Estimates, from a fitted model

ML-estimated total thermal conductivity [W/m·K]
K4CdF6 | 1.9
KCo$_2$Sb$_2$ (potassium cobalt antimonide) | 12
NbCu$_3$Se$_{0.31}$S$_{3.69}$ | 3.2
RbCd$_2$I$_5$ (rubidium cadmium iodide) | 0.39
CoSnO$_3$ (cobalt tin oxide) | 8
ZrZnP (zirconium zinc phosphide) | 14
CsBiTe$_2$ (cesium bismuth telluride) [Fm$\bar{3}$m, cubic] | 0.56
MgCsPH$_2$O$_5$ | 1.2
Sr$_3$Ga$_{0.4}$In$_{0.6}$P$_3$ (strontium gallium indium phosphide) | 1.4
La$_{0.3}$Ce$_{0.7}$Co$_2$P$_2$ (lanthanum cerium cobalt phosphide) | 4.9
MnAsSe$_3$ | 3.4
Y2NiO4 | 3.6
RbAg$_5$Te$_3$ (rubidium silver telluride) [P4$_2$/mnm, tetragonal] | 0.19
Be$_2$Sm$_2$Ge$_3$O$_{11}$ | 3.3
RbZnCl$_3$ (rubidium zinc chloride) | 0.72
Yb2Gd2Lu2Si6O21 | 4.1
Cd$_{0.98}$Be$_{0.02}$Te (cadmium beryllium telluride) [F$\bar{4}$3m, cubic] | 3.3
TlPt$_2$Se$_2$ | 10
Y$_{0.995}$Sm$_{0.005}$VO$_4$ (yttrium samarium vanadium oxide) | 10
Ba6Ni25O27 | 5.0
CsAg$_5$S$_3$ (cesium silver sulfide) | 0.23
Rb-Mg-Bi compound Rb$_6$MgBi$_2$ | 0.58
Cu$_3$TaS$_{3.91}$Se$_{0.09}$ [P$\bar{4}$3m, cubic] | 3.4
Co-W-Sn compound CoWSn | 7.7